Estimated by a model fitted to DFT

zinc-blende SiGe, $\mathrm{Sn_{Si}}$–$\mathrm{Mn_{i}}$ pair, alloy in an ordered configuration / surrogate hybrid DFT (HSE06) / association energy for E$_F$ at midgap (energy cost of separating the pair): 0.13 eV
h-BN (space group P63/mmc), Be on B's site next to Zn on B's site / estimated hybrid DFT (HSE06) / association energy for E$_F$ at midgap (energy cost of separating the pair): -0.81 eV
wurtzite AlN (space group P63mc), P on Al's site next to Sc on Al's site / ML-estimated hybrid DFT (HSE06) / association energy for $\mathrm{P_{Al}}^{×}$ + $\mathrm{Sc_{Al}}^{×}$ -> ($\mathrm{P_{Al}}$-$\mathrm{Sc_{Al}}$)$^{×}$ (energy cost of separating the pair): 0.49 eV
monoclinic Ga$_2$O$_3$, $\mathrm{Se_{O}}$–$\mathrm{Ga_{i}}$ pair / ML-hybrid DFT (HSE06) / association energy for $\mathrm{Se_{O}}^{×}$ + $\mathrm{Ga_{i}}^{•}$ -> ($\mathrm{Se_{O}}$-$\mathrm{Ga_{i}}$)$^{•}$ (energy cost of separating the pair): 0.34 eV
α-Al2O3 (space group R-3c), Sb on Al's site next to Y on Al's site / surrogate hybrid DFT (HSE06) / association energy for E$_F$ at the VBM (energy cost of separating the pair): -0.21 eV
molybdenite (MoS$_2$) (space group P6$_3$/mmc), Ge at the Mo position next to a vanadium interstitial / ML-estimated hybrid DFT (HSE06) / association energy for $\mathrm{Ge_{Mo}}$′′ + $\mathrm{vanadium_{i}}^{••}$ -> ($\mathrm{Ge_{Mo}}$-$\mathrm{vanadium_{i}}$)$^{×}$ (energy cost of separating the pair): 2.14 eV
diamond (C), $\mathrm{Sb_{C}}$–$\mathrm{O_{i}}$ pair / ML-estimated hybrid DFT (HSE06) / association energy for $\mathrm{Sb_{C}}^{•}$ + $\mathrm{O_{i}}$′′ -> ($\mathrm{Sb_{C}}$-$\mathrm{O_{i}}$)′ (energy cost of separating the pair): 3.17 eV
monoclinic ZrO$_2$ (space group P2$_1$/c), $\mathrm{Ca_{Zr}}$–$\mathrm{V_{Zr}}$ pair / ML-predicted hybrid DFT (HSE06) / association energy for $\mathrm{Ca_{Zr}}$′′ + $\mathrm{V_{Zr}}^{×}$ -> ($\mathrm{Ca_{Zr}}$-$\mathrm{V_{Zr}}$)′′ (energy cost of separating the pair): 0.68 eV
zircon (ZrSiO$_4$), $\mathrm{In_{Si}}$–$\mathrm{Sc_{Zr}}$ pair / ML-estimated hybrid DFT (HSE06) / association energy for E$_F$ at the VBM (energy cost of separating the pair): 0.44 eV
A-type La$_2$O$_3$, $\mathrm{La_{O}}$–$\mathrm{Cr_{i}}$ pair / ML-predicted hybrid DFT (HSE06) / association energy for $\mathrm{La_{O}}^{•••}$ + $\mathrm{Cr_{i}}^{•}$ -> ($\mathrm{La_{O}}$-$\mathrm{Cr_{i}}$)$^{••••}$ (energy cost of separating the pair): 0.4 eV
monoclinic HfO2 (space group P21/c), La on Hf's site next to a vacancy of Hf / estimated hybrid DFT (HSE06) / association energy for $\mathrm{La_{Hf}}$′ + $\mathrm{V_{Hf}}$′′′′ -> ($\mathrm{La_{Hf}}$-$\mathrm{V_{Hf}}$)′′′′′ (energy cost of separating the pair): -0.21 eV
β-Si$_3$N$_4$, $\mathrm{Sn_{Si}}$–$\mathrm{V_{Si}}$ pair / ML-estimated hybrid DFT (HSE06) / association energy for neutral defects (energy cost of separating the pair): 0.92 eV
bixbyite In$_2$O$_3$, $\mathrm{S_{O}}$–$\mathrm{S_{O}}$ pair / ML-hybrid DFT (HSE06) / association energy for Fermi level at the host's own trapped hole's level (energy cost of separating the pair): -4.68 eV
4H-SiC, $\mathrm{Al_{C}}$–$\mathrm{Pd_{C}}$ pair / surrogate hybrid DFT (HSE06) / association energy for $\mathrm{Al_{C}}^{×}$ + $\mathrm{Pd_{C}}^{•}$ -> ($\mathrm{Al_{C}}$-$\mathrm{Pd_{C}}$)$^{•}$ (energy cost of separating the pair): 1.19 eV
alpha-SnO (space group P4/nmm), Na on Sn's site next to Sr on Sn's site / ML-predicted hybrid DFT (HSE06) / association energy for E$_F$ at the CBM (energy cost of separating the pair): 0 eV
InGaZnO$_4$ (space group P2/m), $\mathrm{Al_{Zn}}$–$\mathrm{Ti_{Ga}}$ pair, alloy in an ordered configuration / ML-predicted hybrid DFT (HSE06) / association energy for $\mathrm{Al_{Zn}}^{•}$ + $\mathrm{Ti_{Ga}}^{•}$ -> ($\mathrm{Al_{Zn}}$-$\mathrm{Ti_{Ga}}$)$^{••}$ (energy cost of separating the pair): -0.28 eV
hexagonal GaN, $\mathrm{As_{N}}$–$\mathrm{Ti_{Ga}}$ pair / surrogate hybrid DFT (HSE06) / association energy for $\mathrm{As_{N}}^{×}$ + $\mathrm{Ti_{Ga}}^{×}$ -> ($\mathrm{As_{N}}$-$\mathrm{Ti_{Ga}}$)$^{×}$ (energy cost of separating the pair): 0.29 eV
HfSiO4 (space group I41/amd), Al on Si's site next to Cd on Hf's site / ML-predicted hybrid DFT (HSE06) / association energy for E$_F$ at the CBM (energy cost of separating the pair): -0.7 eV
c-Si, $\mathrm{Mn_{i}}$–$\mathrm{N_{i}}$ pair / estimated hybrid DFT (HSE06) / association energy for E$_F$ at the VBM (energy cost of separating the pair): 1.21 eV
zinc-blende ZnSe, $\mathrm{Na_{Zn}}$–$\mathrm{H_{i}}$ pair / estimated hybrid DFT (HSE06) / association energy for $\mathrm{Na_{Zn}}$′ + $\mathrm{H_{i}}$′ -> ($\mathrm{Na_{Zn}}$-$\mathrm{H_{i}}$)′′ (energy cost of separating the pair): -0.25 eV
HfZrO$_4$ (space group Pc), $\mathrm{Ga_{Zr}}$–$\mathrm{Se_{O}}$ pair, alloy in an ordered configuration / ML-estimated hybrid DFT (HSE06) / association energy for $\mathrm{Ga_{Zr}}$′′′ + $\mathrm{Se_{O}}^{×}$ -> ($\mathrm{Ga_{Zr}}$-$\mathrm{Se_{O}}$)′′′ (energy cost of separating the pair): 0.96 eV
2H-WSe2 (space group P63/mmc), Cl on Se's site next to Na on W's site / estimated hybrid DFT (HSE06) / association energy for $\mathrm{Cl_{Se}}^{•}$ + $\mathrm{Na_{W}}$′′ -> ($\mathrm{Cl_{Se}}$-$\mathrm{Na_{W}}$)′ (energy cost of separating the pair): 1.97 eV
zinc-blende GaAs (space group F$\bar{4}$3m), $\mathrm{Se_{As}}$–$\mathrm{V_{As}}$ pair / ML-predicted hybrid DFT (HSE06) / association energy for $\mathrm{Se_{As}}^{•}$ + $\mathrm{V_{As}}^{•}$ -> ($\mathrm{Se_{As}}$-$\mathrm{V_{As}}$)$^{••}$ (energy cost of separating the pair): -0.04 eV
α-quartz GeO$_2$ (space group P3$_1$21), $\mathrm{F_{O}}$–$\mathrm{N_{i}}$ pair / ML-predicted hybrid DFT (HSE06) / association energy for neutral defects (energy cost of separating the pair): 3.83 eV
α-quartz SiO$_2$, $\mathrm{Se_{O}}$–$\mathrm{Cr_{i}}$ pair / estimated hybrid DFT (HSE06) / association energy for $\mathrm{Se_{O}}^{×}$ + $\mathrm{Cr_{i}}$′ -> ($\mathrm{Se_{O}}$-$\mathrm{Cr_{i}}$)′ (energy cost of separating the pair): 0.85 eV